{"compound": "triclinic CdSn2F6·6H2O", "space_group": "P-1", "method": "ML-HSE06", "predicted VBM–CBM gap [eV]": 5.24}
{"compound": "hexagonal Mn3Sn2As(0001) surface", "space_group": "P63/mmc", "method": "ML-r²SCAN", "WF [eV]": 4.62}
{"compound": "Ni (111) deposited on SnO2 (101) (rutile structure)", "method": "ML-r2SCAN+rVV10 with HSE06 band edges", "Schottky barrier height for electrons [eV]": 0.05}
{"compound": "MgS0.375Se0.625/AlP heterojunction, (001) orientation, at the in-plane lattice constant of GaAs", "method": "ML-HSE06 + SOC", "remark": "this method failed a lab check", "Ec(AlP) - Ec(MgS0.375Se0.625) [eV]": -0.57}